Approximate values from a learned model (not calculations):

Crystal  Functional  Remark  Work of separation [J/m²]
bilayer In2Ge4O11  ML-r²SCAN+rVV10  this method failed a lab check  0.408
ZrSeS homobilayer  ML-r²SCAN+rVV10  this method failed a lab check  0.278
LaI$_{2}$ homobilayer  ML-r²SCAN+rVV10  this method failed a lab check  0.211
Nb$_{2}$Pd$_{3}$Te$_{5}$ homobilayer  ML-r²SCAN+rVV10  this method failed a lab check  0.369
GeSe$_{2}$ homobilayer  ML-r²SCAN+rVV10  this method failed a lab check  0.262
LuScTe$_{3}$ homobilayer  ML-r²SCAN+rVV10  this method failed a lab check  0.282
bilayer RuSe  ML-r²SCAN+rVV10  this method failed a lab check  0.448
SbS$_{2}$ homobilayer  ML-r²SCAN+rVV10  this method failed a lab check  0.318
bilayer Ac2PBr2  ML-r²SCAN+rVV10  this method failed a lab check  0.212
Nb$_{2}$CS$_{2}$ homobilayer  ML-r²SCAN+rVV10  this method failed a lab check  0.384
CaZnAs$_{2}$I$_{6}$ homobilayer  ML-r²SCAN+rVV10  this method failed a lab check  0.210
WCu$_{2}$S$_{4}$ homobilayer  ML-r²SCAN+rVV10  this method failed a lab check  0.277